# ML estimates for known or invented materials (not first-principles results)

At the ML-r2SCAN+rVV10 level, a-(SiO2)0.69(GeO2)0.31 (remark: a learned potential made the glass) shows a Young's modulus of 60 GPa.
At the ML-r²SCAN level, amorphous La68Pt24Cu5Si3 alloy (remark: a learned potential made the glass; the modulus is about 15% above a fully relaxed glass's) shows a Young's modulus of 36.0 GPa.
According to ML-r2SCAN+rVV10, amorphous In75Sn21N4 oxide (remark: a learned potential made the glass) has a Young's modulus of 112 GPa.
At the ML-r2SCAN+rVV10 level, a-Lu21C51N20H8 (2.781 g/cm3) (remark: a learned potential made the glass) shows a Young's modulus of 277 GPa.